Surrogate-model predictions

sphalerite ZnSe, Fe–H complex (Fe_Zn–H_i) by surrogate HSE06 → binding energy (neutral defects, isolated defects minus complex) 0.42 eV
sinoite (Si2N2O), Ba–Mo complex (BaSi–MoSi) by surrogate HSE06 → binding energy (Ba_Si^× + Mo_Si^• ⇌ (Ba_Si-Mo_Si)^•, isolated defects minus complex) 1.45 eV
cubic diamond (C), Zn–Cu complex (Zn_C–Cu_i) by ML-HSE06 → binding energy (Zn_C^× + Cu_i^• ⇌ (Zn_C-Cu_i)^•, isolated defects minus complex) 2.06 eV
wurtzite AlN (P63mc), La on Al's site next to Mg on Al's site by estimated HSE06 (remark: shallow levels aren't counted) → transition level ε(+/0) measured from the VBM 0.48 eV
low quartz (SiO2), As–C complex (As_Si–C_i) by estimated HSE06 (remark: shallow levels aren't counted) → transition level ε(-/3-) measured from the VBM 6.99 eV
bixbyite In2O3 (Ia-3), Be–Be complex (BeIn–BeIn) by ML-HSE06 → binding energy (Be_In^× + Be_In^• ⇌ (Be_In-Be_In)^•, isolated defects minus complex) 1.13 eV
monoclinic HfO2, Ti–Hf complex (Ti_Hf–Hf_i) by estimated HSE06 (remark: shallow levels aren't counted) → transition level ε(+/0) measured from the VBM 4.56 eV
GaSb (F-43m), Be migration by the interstitial mechanism, zinc-blende, charge 0 by estimated r2SCAN → migration barrier 0.63 eV
Ga1 In1 O4 Zn1 (P2/m), K–Zr complex (KGa–ZrZn), alloy with ordered site occupancy by ML-HSE06 (remark: shallow levels aren't counted) → transition level ε(+/0) measured from the VBM 0.75 eV
4H-SiC (P63mc), Ag on Si's site next to a vacancy of C by ML-predicted HSE06 → binding energy (Ag_Si′′ + V_C^•• ⇌ (Ag_Si-V_C)^×, isolated defects minus complex) 4.47 eV
beta-Si3N4 (P63/m), B on Si's site next to Sr on Si's site by ML-estimated HSE06 → binding energy (B_Si′ + Sr_Si′′ ⇌ (B_Si-Sr_Si)′′′, isolated defects minus complex) -0.58 eV
cuprite Cu2O (Pn-3m), interstitial Ti (Ti_i) diffusion, 4+ charge state by estimated r2SCAN → migration barrier 0.87 eV
hexagonal GeO2, Sn–Cu complex (Sn_Ge–Cu_i) by ML-HSE06 → binding energy (Sn_Ge^× + Cu_i^• ⇌ (Sn_Ge-Cu_i)^•, isolated defects minus complex) 0.08 eV
rhombohedral perovskite LaAlO3, vacancy–C complex (V_O–C_i) by ML-HSE06 → binding energy (EF = Ev + Eg/2, isolated defects minus complex) 1.32 eV
monoclinic ZrO2 (P21/c), interstitial C next to interstitial O by ML-estimated HSE06 (remark: shallow levels aren't counted) → transition level ε(2+/0) measured from the VBM 3.27 eV
2H-WSe2, vacancy–Li complex (V_Se–Li_i) by ML-predicted HSE06 (remark: shallow levels aren't counted) → transition level ε(0/-) measured down from the CBM 0.06 eV
h-BN, Lu–vacancy complex (LuB–VB) by ML-estimated HSE06 → binding energy (Lu_B^× + V_B′′′ ⇌ (Lu_B-V_B)′′′, isolated defects minus complex) 2.38 eV
cubic Y2O3, In–F complex (In_Y–F_i) by estimated HSE06 (remark: shallow levels aren't counted) → transition level ε(2-/3-) measured down from the CBM 0.16 eV
diamond cubic Si (Fd-3m), Ag–O complex (AgSi–OSi) by surrogate HSE06 → binding energy (Ag_Si′ + O_Si^× ⇌ (Ag_Si-O_Si)′, isolated defects minus complex) 2.46 eV
CuAu-I ordered InGaAs2 (P-4m2), Nb on In's site next to interstitial H, an ordered alloy by surrogate HSE06 → binding energy (n-type limit, EF = Ec, isolated defects minus complex) 0.36 eV
zinc-blende ZnTe, Nb–Si complex (NbZn–SiZn) by ML-estimated HSE06 (remark: shallow levels aren't counted) → transition level ε(2+/+) measured from the VBM 1.03 eV
α-Ge, H–N complex (H_i–N_i) by estimated HSE06 → binding energy (H_i^• + N_i′ ⇌ (H_i-N_i)^×, isolated defects minus complex) 2.24 eV
β-Ga2O3, F–Cl complex (F_O–Cl_i) by ML-HSE06 (remark: shallow levels aren't counted) → transition level ε(2+/+) measured from the VBM 2.27 eV
wurtzite ZnO, Cu–Ti complex (CuZn–TiZn) by surrogate HSE06 → binding energy (n-type limit, EF = Ec, isolated defects minus complex) 0.6 eV
wurtzite GaN (P6_3mc), vacancy-assisted diffusion of substitutional Ba on Ga sites, 4- charge state by ML-estimated r2SCAN → migration barrier 2.69 eV
rock-salt ZrN (Fm-3m), vacancy-assisted diffusion of substitutional Mg on N sites by estimated r2SCAN → migration barrier 3.97 eV
YF3 (Pnma), As migration by the interstitial mechanism, orthorhombic, charge +5 by ML-estimated r2SCAN → migration barrier 2.22 eV
zinc-blende ZnS (F-43m), Ge on Zn's site next to interstitial vanadium (V, which isn't a vacancy) by ML-predicted HSE06 → binding energy (Ge_Zn^× + vanadium_i^• ⇌ (Ge_Zn-vanadium_i)^•, isolated defects minus complex) 0.77 eV
fcc Al (Fm-3m), vacancy-assisted diffusion of substitutional F on Al sites by ML-estimated r2SCAN → migration barrier 0.92 eV
zinc-blende GaP (F-43m), vacancy of Ga next to interstitial Co by ML-estimated HSE06 (remark: shallow levels aren't counted) → transition level ε(-/2-) measured from the VBM 0.68 eV
ZrSiO4 (I41/amd), La on Zr's site next to a vacancy of Zr by ML-HSE06 → binding energy (La_Zr′ + V_Zr^• ⇌ (La_Zr-V_Zr)^×, isolated defects minus complex) 0.85 eV
zinc-blende SiGe, Cr–F complex (CrSi–FGe), alloy with ordered site occupancy by ML-HSE06 → binding energy (n-type limit, EF = Ec, isolated defects minus complex) 1.33 eV